tetragonal Ba3V2O7 in I4/mmm was studied in ML-PBEsol+U, where its εs equals 46.2.
Within ML-r2SCAN+U, with HSE06's ε∞, orthorhombic Mn2SnO5 in Pnma is found to have an εs of 15.8.
monoclinic SrLuGa2FeB2O9 in P21 was studied in ML-r2SCAN0, where its εs equals 10.4.
Within ML-r2SCAN+rVV10, with HSE06's ε∞, monoclinic NiZr2O5 in P21/c is found to have an εs of 19.4.
orthorhombic LaNbO4 in P21212 was studied in ML-r2SCAN, where its εs equals 36.4.
Within ML-r2SCAN, orthorhombic KLiY2O4 in Cmcm is found to have an εs of 13.8.
monoclinic ScMgO3 in P21/c was studied in ML-r2SCAN, where its εs equals 15.3.
orthorhombic SrB2S4 in Pmna was studied in ML-r2SCAN, where its εs equals 8.3.
monoclinic Zn2Hf2SbP3 in C2 was studied in ML-r2SCAN, where its εs equals 19.3.
Within ML-r2SCAN+rVV10 and PBEsol+U, orthorhombic Ca2MnP2 in Ibam is found to have an εs of 17.7.
Within ML-r2SCAN, monoclinic Bi2Ti3O9 in C2/c is found to have an εs of 90.
triclinic SnCu2Ge2S6 in P-1 was studied in ML-r2SCAN, where its εs equals 15.1.
monoclinic Zr3Sc2V5P10O40 in P21 was studied in ML-r2SCAN+U and HSE06, where its εs equals 9.0.
orthorhombic GaGeF7 in Pnma was studied in ML-r2SCAN, where its εs equals 5.89.
Within ML-r2SCAN0, triclinic BaZnSi3O8 in P-1 is found to have an εs of 6.6.
Within ML-r2SCAN+U and HSE06, tetragonal MnSbF4 in I41/amd is found to have an εs of 31.3.
Within ML-r2SCAN and r2SCAN+rVV10, trigonal GeAsIr in P-3 is found to have an εs of 29.2.
Within ML-r2SCAN and r2SCAN+rVV10, orthorhombic BaLaAgTeSe2 in Cmcm is found to have an εs of 14.0.
Within ML-r2SCAN and HSE06, double perovskite NaLa2RuO6 is found to have an εs of 20.9.
Within ML-r2SCAN and r2SCAN+rVV10, Sr4P2O in I4/mmm is found to have an εs of 33.1.
Within ML-r2SCAN, orthorhombic BaZn2Ti2O7 in Imm2 is found to have an εs of 21.2.
Within ML-r2SCAN, tetragonal Ba5Au2O8 in I4/mmm is found to have an εs of 17.2.
trigonal BaNa2SiS4 in P3121 was studied in ML-r2SCAN, where its εs equals 9.0.
CuPt(SeO4)2 in C2/m was studied in ML-r2SCAN and HSE06, where its εs equals 7.9.